# Values estimated by a neural network for known or invented materials

[ML-r2SCAN+rVV10] film of Al3Sc(111) on Mo2N(101) (remark: this method failed a lab check): work of separation = 3.3 J/m²